These calculated values have been blurred a little, so none is exact

| crystal | space group | case | method | remark | result |
|---|---|---|---|---|---|
| cuprite Cu2O | - | In interstitial [+1] | approximate r2SCAN | - | migration enthalpy (in all three dimensions) 0.41 eV |
| rock-salt MgO | - | interstitial F atom [+1] | approximate r2SCAN | At the highest saddle the closed shell isn't the lowest electronic state | long-range migration barrier (in all three dimensions) 3.01 eV |
| TiO2 | - | Cl_O-V_O pair in the +3 charge state, anatase | approximate HSE06 | The r2SCAN search in 96 sites also met a path whose top is at only about 1.5 eV | rate-limiting migration barrier (in all three dimensions) 2.04 eV |
| AlAs | F-43m | Te(As) diffusing via V(As) [0], zinc-blende | approximate HSE06 | - | migration barrier (in all three dimensions) 2.26 eV |
| CoSi2 | Fm-3m | Ge migration by the vacancy mechanism, fluorite-type, on Co's site, paired with a vacancy of Co | approximate r2SCAN | In r2SCAN the search met a form with two or more host atoms on other elements' sites, 1.7 eV under the path's top | hopping barrier for long-range diffusion (in all three dimensions) 3.06 eV |
| Sc2O3 | Ia-3 | Cl migration by the vacancy mechanism, bixbyite, on O's site, paired with a vacancy of O, charge +1 | approximate r2SCAN | At the lowest form or the saddle a carrier is only weakly bound, and spreads over much of the supercell | long-range migration barrier (in all three dimensions) 2 eV |
| wurtzite BeO | - | interstitial K carrying total charge +1 | approximate r2SCAN | - | long-range migration barrier (within the (0 0 1) plane) 1.11 eV |
| GeO2 | P3121 | He atom at an interstitial site in the 0 charge state, α-quartz | approximate HSE06 | - | migration barrier (along [0 0 1]) 0.43 eV |
| ZrO2 | P21/c | diffusing Si interstitials carrying total charge +4, monoclinic | approximate r2SCAN | - | migration barrier (within the (1 0 0) plane) 2.23 eV |
| SiC | P63mc | Sn migration by the interstitial mechanism, 4H, charge +2 | approximate HSE06 | - | migration enthalpy (within the (0 0 1) plane) 3.73 eV |
| AlN | P63mc | Au migration by the interstitial mechanism, wurtzite, charge +1 | approximate HSE06 | - | migration energy (within the (0 0 1) plane) 1.03 eV |
| Y2O3 | Ia-3 | Sn migration by the interstitial mechanism, bixbyite, charge +4 | approximate r2SCAN | - | migration barrier (in all three dimensions) 1.99 eV |